ordered Ba1.5Sr0.5Ge (P21/m), (001)-oriented surface / ML-r2SCAN / workfunction: 1.89 eV
KIBr4 (C2/c) / ML-r2SCAN+rVV10 / formation energy per atom: -0.72 eV atom⁻¹
YAgZn10 (P31m) / ML-r2SCAN / incompressibility: 92 GPa
Sc8O7 (P2/c), (210)-oriented surface / ML-r2SCAN / surface formation energy: 1.17 J m⁻²
amorphous Sc0.9Nd0.1O1.09N0.27 on monolayer MoSe2 / ML-r2SCAN with hybrid band edges (remark: a learned potential made the glass; this method failed a lab check; 4f levels left out) / conduction band discontinuity (Sc0.9Nd0.1O1.09N0.27 minus MoSe2): 2.37 eV
Sr7HgAl16O32 (P1) / ML-r2SCAN / incompressibility: 97 GPa
Al16Sb15Te (I-43m), neutral Te vacancy (V_{Te}), at the Te-rich extreme / ML-r2SCAN+rVV10 / formation enthalpy: 3.16 eV
Ni3S2(21-31) [R32] on CuGaSe2(101) [I-42d] / ML-r2SCAN+rVV10 (remark: this method failed a lab check) / work of separation: 0.73 J m⁻²
Ca3Sm6Y14Si18 (Fddd) / ML-r2SCAN / G: 51 GPa
melt-quenched amorphous Ta-Zr-O (cation ratio Ta:Zr = 68:32) / ML-r2SCAN+rVV10 (remark: a learned potential made the glass) / mass density: 7.07 g/cm3
In6AgGe3Cl7 (C2) / ML-r2SCAN+rVV10 / m_h: 0.93 m_e
interface between Rh(111) and Li3PO4(010) / ML-r2SCAN+rVV10 with HSE06 band edges / φ_Bn: 4.51 eV
Mg3Nb2Ni2O6F8 (C2/c) / ML-r2SCAN / incompressibility: 125 GPa
Y3Ir2 (R-3), (01-12)-oriented surface / ML-RPBE / adsorption energy of atomic hydrogen at the GGA-RPBE level: -0.70 eV
LuTi/amorphous ZrO2 interface, with 7 interfacial O atoms per nm² / ML-r2SCAN (remark: a learned potential made the glass; this method failed a lab check) / effective work function: 3.49 eV
rubidium fluoride (RbF) (Cmcm) / ML-HSE06 / predicted E_gap: 7.76 eV